The (100) surface of KBr<sub>4</sub>O<sub>8</sub> (No. 87) was studied in ML-RPBE, where its RPBE adsorption energy of OOH equals 4.4 eV.
The (001) surface of Na<sub>2</sub>InGaTe<sub>2</sub>Se<sub>2</sub> (No. 7) was studied in ML-r²SCAN, where its surface energy γ equals 0.3 J m-2.
Within ML-r²SCANh, Co<sub>2</sub>PoPt<sub>2</sub>Se (No. 2) is found to have a predicted bandgap of 0.0 eV.
Within ML-r²SCAN+rVV10, the beryllium arsenide Be<sub>3</sub>As<sub>2</sub> (No. 122) is found to have a predicted bandgap of 0.9 eV.
Within ML-r²SCAN+rVV10 with HSE06 band edges, tetragonal CuInS<sub>2</sub> (101) on tetragonal Ba<sub>3</sub>SiO<sub>5</sub> (112) is found to have a valence-band offset (CuInS<sub>2</sub> minus Ba<sub>3</sub>SiO<sub>5</sub>) of -0.2 eV.
Within ML-r²SCAN+rVV10 with HSE06 band edges, a body-centered cubic Mo (111) contact to hexagonal Si<sub>3</sub>N<sub>4</sub> (10-10), coincidence cell 2 (remark: this method failed a lab check) is found to have a Φ<sub>Bn</sub> of 3.4 eV.
The (001) surface of YMgCo<sub>2</sub>Ni<sub>2</sub> intermetallic (No. 44) was studied in ML-r²SCAN, where its surface energy γ equals 1.8 J m-2.
Within ML-r²SCAN+rVV10 with HSE06 band edges, the Ta<sub>2</sub>Se–monolayer BiOBr interface (remark: this method failed a lab check) is found to have a Φ<sub>Bn</sub> of -0.4 eV.
Within ML-r²SCAN, Sr<sub>3</sub>Rh<sub>2</sub>Au<sub>2</sub>Zn<sub>4</sub> intermetallic (No. 71) is found to have a ħω_p of 3.5 eV.
amorphous Ti59Nb41 oxide was studied in ML-r²SCAN (remark: a learned potential made the glass), where its static dielectric constant equals 29.
LiBiI4 (P2/m) was studied in ML-r²SCAN, where its G equals 6 GPa.
In4Bi3O (I-42m) was studied in ML-PBEsol + SOC, where its bulk resistivity at room temperature equals 83 uOhm cm.
a bct In (001) contact to tetragonal Sr<sub>3</sub>SiO<sub>5</sub> (101) was studied in ML-r²SCAN+rVV10 with HSE06 band edges (remark: this method failed a lab check), where its Φ<sub>Bn</sub> equals 2.3 eV.
Within ML-r²SCAN+rVV10 with HSE06 band edges, uranium on the praseodymium site (U<sub>Pr</sub>) in Pr<sub>4</sub>Se<sub>3</sub>SCl<sub>4</sub> (No. 25) (optimal growth conditions for forming the defect) (remark: further charges may be stable) is found to have a defect formation energy at mid-gap of 0.6 eV.
Within ML-r²SCAN+U, the strontium uranium oxide Sr<sub>4</sub>U<sub>3</sub>O<sub>10</sub> (No. 5) is found to have an electron effective mass m* of 2.2 m₀.
Y<sub>4</sub>Ag<sub>9</sub>H<sub>3</sub>Se<sub>6</sub>S<sub>6</sub> (No. 166) was studied in ML-r²SCAN+rVV10, where its m<sub>h</sub>* equals 1.1 m₀.